formula	space group	system	method	remark	result
Na2S	Fm-3m, no. 225	S-site Cl	ML-r²SCAN+rVV10 with HSE06 band edges	further charges may be stable	E(+/0) - E_VBM 3.41 eV
Y2MgSb4	P-4m2, no. 115	-	ML-r²SCAN+rVV10	-	estimated band gap 0.00 eV
TaB contact to Ge(111)	-	-	ML-r²SCAN with HSE06 band edges	this method failed a lab check	Schottky barrier to the conduction band 0.64 eV
Pt2V5C4	P-3m1, no. 164	-	ML-r²SCAN, quasi-harmonic to first order	-	r²SCAN orientation-averaged coefficient of linear thermal expansion at room temperature 7.7 ppm/°C
Mn2AlH2F9	C2/m, no. 12	-	ML-HSE06	-	estimated band gap 6.36 eV
Ca3ZrPO6	Cc, no. 9	-	ML-HSE06	-	estimated band gap 1.55 eV
Y2AgAlSe5	Cmc21, no. 36	-	ML-r²SCAN+rVV10	-	mh 0.96 mₑ
Zr2As7Te12	C2/m, no. 12	-	ML-r2SCAN	-	formation energy per atom -0.24 eV atom⁻¹
Mo3Si on amorphous HfSiO4 with 7 O/nm² between them	-	-	ML-r2SCAN	a learned potential made the glass	unrelaxed work of separation 1.56 J/m²
HLa2NbO6	P-1, no. 2	-	ML-HSEsol	-	estimated band gap 4.95 eV
BiOF(001) with a SmSF(001) overlayer	-	-	ML-r²SCAN+rVV10	this method failed a lab check	ideal work of separation 0.84 J/m²
amorphous Hf46Sc34Fe20 oxide	-	-	ML-r²SCAN+rVV10	a learned potential made the glass	Young's modulus 133 GPa
a-SiO2/a-HfO2 heterostructure with a ternary oxide interlayer of 75 cation% Ga and 25 cation% P	-	-	ML-r2SCAN	a learned potential made the glass; this method failed a lab check; the HfO2 is largely crystalline	ΔVth -0.002 V
PbSnO3/BaHf0.75Sn0.25O3 heterojunction grown on KTaO3(001)	-	-	an ML model of a dielectric-dependent hybrid with spin–orbit coupling	this method failed a lab check	conduction band offset ΔEc (positive if lower in the first layer) 2.36 eV
bilayer Fe3GeSe6	-	-	ML-r²SCAN+rVV10	this method failed a lab check	W_sep 0.338 J/m²
Ba7Fe8CrAs16O44	Pm	-	ML-r²SCAN+U	-	K0 60 GPa
CdZn5O3S3	P1, no. 1	-	ML-HSE06	-	formation energy per atom -1.14 eV atom⁻¹
Sn	I41/amd, no. 141	arsenic dissolved at low concentration	ML-r2SCAN	-	solution energy E_sol (elemental solute reference) 0.23 eV
Pm-3n Nb3Sn(110) on Fd-3m C(110)	-	-	ML-r²SCAN+rVV10 with HSE06 band edges	this method failed a lab check	Schottky barrier to the conduction band 4.26 eV
C12H11NO7	P-1, no. 2	-	ML-r²SCAN+rVV10	-	conduction-band effective mass 7.8 mₑ
C11H17NO3(001) surface	P1, no. 1	-	ML-r2SCAN	-	surface formation energy 0.06 J/m²
MgTiO3	R3c, no. 161	Ti-site Nb	ML-r²SCAN with HSE06 band edges	further charges may be stable	E(+/0) - E_VBM 4.38 eV
C10H10HgI2N4	P-1, no. 2	-	ML-r²SCAN+rVV10	-	average LTC at room temperature excluding isotope scattering, from r2SCAN Boltzmann transport calculations 0.93 W/(m·K)
Pd4TlSi5	P4/mmm, no. 123	-	ML-r2SCAN	-	formation energy per atom -0.21 eV atom⁻¹
Fm-3m Li2Te(110) on Fd-3m CoAl2O4(110)	-	-	ML-r²SCAN+rVV10 with HSE06 band edges	-	valence band offset ΔEv (positive if lower in the substrate) 1.47 eV
MgZnSe2	Cm, no. 8	Mg-site Tb, in the growth limit that most favours this defect	ML-r²SCAN+rVV10 with HSE06 band edges	further charges may be stable	E_form (EF at midgap) 0.79 eV
amorphous Y45Si41Ge14 oxynitride with 5% N	-	-	ML-r2SCAN	a learned potential made the glass	static dielectric constant ε0 11.0
Sc2Pt3As2	P4212, no. 90	neutral vacancy on the Sc sublattice, Sc-rich	ML-r2SCAN	-	defect formation energy 3.92 eV
Sr3ZrO5	I4/mcm, no. 140	-	ML-HSE06	-	high-frequency relative permittivity 3.42
Cu6Bi2AsPO6	P63/mmc, no. 194	neutral vacancy on the Cu sublattice, Cu-rich	ML-r2SCAN	-	defect formation energy 0.24 eV
NbAg3Po4	P-43m, no. 215	-	ML-r²SCAN+rVV10	-	formation energy per atom -0.04 eV atom⁻¹
ScZr2Sb	Cmcm	-	ML-r²SCAN+rVV10	-	formation energy per atom -0.66 eV atom⁻¹